ML estimates for possibly hypothetical materials

ML-r2SCAN predicts that lithium strontium copper oxide (LiSrCuO₂) in C2/c has a static relative permittivity of 10.9.
ML-HSE06 + spin-orbit coupling gives Be/In0.4375Al0.125Ga0.4375P on InAs0.125P0.875(001) (remark: this method failed a lab check) a valence band step from In₀.₄₃₇₅Al₀.₁₂₅Ga₀.₄₃₇₅P to Be of 0.23 eV.